Estimated by a model fitted to DFT

the P63/mcm Zr5Ge3(0001)/Fm-3m GeTe(111) interface was studied in ML-r2SCAN+rVV10 (remark: this method failed a lab check: work of separation), where its W_sep equals 2.4 J/m^2.

the Im-3m W(110)/Pm-3m SrTiO3(100) interface was studied in ML-r2SCAN+rVV10 (remark: this method failed a lab check: work of separation), where its W_sep equals 2.2 J/m^2.

Within ML-r2SCAN+rVV10, the interface between Ga(010) and Pd2Si(10−11) (Fe2P type) (remark: this method has passed no lab check, and failed one on pairs that react) is found to have a W_sep of 2.4 J/m^2.

Within ML-r2SCAN+rVV10, the P63/mmc Ta2GaC(0001)/Pnnm FeAs2(001) interface (remark: this method failed a lab check: work of separation) is found to have a W_sep of 4.3 J/m^2.

Cmcm LaRh(010) on R-3c InBO3(10-14) was studied in ML-r2SCAN+rVV10 (remark: this method failed a lab check: work of separation), where its W_sep equals 1.5 J/m^2.

the P4/mmm CoPt(100)/Im-3m Mo(110) interface was studied in ML-r2SCAN+rVV10, where its W_sep equals 4.9 J/m^2.

Within ML-r2SCAN+rVV10, the interface between Be(0001) and SiO2(100) (rutile structure) (remark: this method failed a lab check: a work of adhesion's change between two substrates) is found to have a W_sep of 0.2 J/m^2.

the Fm-3m LiBr(110)/F-43m AlP(110) interface was studied in ML-r2SCAN+rVV10, where its W_sep equals 0.9 J/m^2.

the R-3c NdAlO3(11-20)/R-3c LaAlO3(10-14) interface was studied in ML-r2SCAN+rVV10, where its W_sep equals 3.5 J/m^2.

the Fm-3m Co(100)/P63/mmc AlTi4N3(0001) interface was studied in ML-r2SCAN+rVV10, where its W_sep equals 5.6 J/m^2.

Within ML-r2SCAN+rVV10, the P63/mmc Tm(0001)/Pmmn Cu3Al(100) interface is found to have a W_sep of 3.2 J/m^2.

Within ML-r2SCAN+rVV10, the P4/nmm InBi(001)/P63/mmc V2AlC(0001) interface is found to have a W_sep of 1.9 J/m^2.